Estimates from a network trained on simulations for possibly hypothetical materials.

With ML-r2SCAN+rVV10 with HSE06 band edges, we obtain for a film of RbLuS2 (0001) on InGaP2 (001) [zincblende (100)], lattice match 2 a valence offset (film less substrate) of 0.2 eV.
Calculations on a film of MgO2H2 (0001) on Rb2O (111) with ML-r2SCAN+rVV10 with HSE06 band edges yield a valence offset (film less substrate) of -3.2 eV.
Calculations on a film of ScNbO4 (110) on MgS (100) with ML-r2SCAN+rVV10 with HSE06 band edges yield a valence offset (film less substrate) of -2.4 eV.
Calculations on a film of Si2N2O (110) on NbO2 (100) with ML-r2SCAN+rVV10 with HSE06 band edges yield a valence offset (film less substrate) of -1.9 eV.
Calculations on a film of Sr2TiO4 (110) on PbZrO3 (100), lattice match 2 with ML-r2SCAN+rVV10 with HSE06 band edges yield a valence offset (film less substrate) of -1.2 eV.
Calculations on a film of ZnF2 (101) on LaAsTe (001) with ML-r2SCAN+rVV10 with HSE06 band edges yield a valence offset (film less substrate) of -5.0 eV.
With ML-r2SCAN+rVV10 with HSE06 band edges, we obtain for a film of Bi2Se3O10 (11-1) on CdTe (110) a valence offset (film less substrate) of -2.6 eV.
Calculations on a film of CrN (100) on Zn3P2 (100) with ML-r2SCAN+rVV10 with HSE06 band edges yield a valence offset (film less substrate) of -0.6 eV.